Every entry in this file is a machine-learned estimate of what the listed functional would return, not a calculated or measured result. Some random noise has been added.

Going by estimated HSE06, the association energy (energy released on pairing, with all species neutral) for the nearest-neighbour pair of substitutional Co on the Ge site and the B_i defect in SiGe, ordered as zinc blende (the real alloy is random) should be 3.10 eV.
The short answer is that the estimated HSE06 pair binding strength (energy by which the neutral pair lies below its separate neutral constituents) for a single Ge vacancy next to the Se_Ge substitutional defect in Ge (Fd-3m) is about 2.5 eV.
The short answer is that the estimated HSE06 pairwise binding energy for Cr at an interstitial site adjacent to a substitutional Hf atom in silicon (remark: all defects neutral) is about 1.01 eV.
If estimated HSE06 is used for Ni substituting for Ge and interstitial O on neighbouring sites in SiGe (F-43m), the resulting pair binding energy (energy of the isolated neutral defects minus that of the neutral pair) is about -0.2 eV.
Method: estimated HSE06; property: pair binding energy; structure: one Cr atom in place of a host Si atom in the first coordination shell of a substitutional Ca atom in Si (Fd-3m) (remark: all defects neutral); value: about 2.2 eV.
Entry for a complex of Nb on the Si sublattice and Y occupying one Si site at nearest-neighbour separation in Si (Fd-3m) (remark: all defects neutral): estimated HSE06 defect-pair binding energy = 4.0 eV.
The value we adopt for the estimated HSE06 defect-pair binding energy of the 1NN complex of an interstitial Zn atom with Bi at a site normally held by Si in SiGe (F-43m) (remark: all defects neutral) is 0.2 eV.
Question: For an extra Au atom between lattice sites adjacent to one Hf atom in place of a host Si atom in SiGe, ordered as zinc blende (the real alloy is random), what is the neutral-pair binding energy (positive when the pair is more stable than its separate neutral parts) in estimated HSE06? Answer: about 2.4 eV.
Evaluating the cluster binding energy (isolated neutral vacancy and dopants minus the neutral cluster) for a monovacancy with two Ge and one B substituted in its first shell in silicon with estimated HSE06 gives 1.51 eV.
Modelling a pair of adjacent defects in SiGe, ordered as zinc blende (the real alloy is random) comprising Br substituting for Si and the Be-on-Ge substitution (remark: all defects neutral) with estimated HSE06, one finds that the pairwise binding energy is 2.50 eV.
The estimated HSE06 number for the interstitial-to-cluster binding energy of a single S3V defect in Si (Fd-3m) after capturing the F_i defect (remark: all defects neutral) is about 3.0 eV.
With exchange and correlation described by estimated HSE06, the defect binding energy (pair and separate parts all uncharged, positive means bound) for the Cr-on-Si substitution paired with substitutional In on the Ge site at nearest-neighbour distance in SiGe is -0.09 eV.
Estimated HSE06 puts the interstitial binding energy (relative to the existing neutral cluster and a distant neutral interstitial, positive if bound) for one Ta atom in an interstitial position held at the dopant-decorated vacancy In2V in silicon at about 1.85 eV.
Based on estimated HSE06, the sequential binding energy (energy with which the preformed neutral cluster holds one further neutral interstitial) for Ge (Fd-3m) containing the S_i defect attached to a complex of one vacancy and two Sb on adjoining lattice sites is estimated at 2.05 eV.
The table lists the estimated HSE06 binding energy (neutral pair relative to its separate neutral parts, positive if bound) for a single Al atom replacing Si immediately neighbouring a single Sb atom replacing Si in silicon as 1.74 eV.
For the full dissociation energy (cost of separating the cluster into a vacancy and individual dopants, all neutral) of the vacancy-centred In3BeV cluster in silicon, estimated HSE06 yields 6.3 eV.
Checked the estimated HSE06 neutral-interstitial binding energy for a vacancy whose nearest neighbours include three P in germanium after capturing Zn at an interstitial site and got 4.6 eV.
Density functional theory with estimated HSE06 puts the defect-pair binding energy for Zr on the Ge sublattice in the first coordination shell of substitutional F in Ge (remark: all defects neutral) at 2.80 eV.
